Machine-learning estimates, not calculations

surrogate r2SCAN+rVV10 gives the cubic SrMg(100)/cubic HfO2(111) interface (remark: this method failed a lab check: work of separation) an interfacial work of separation of 1.1 J/m^2.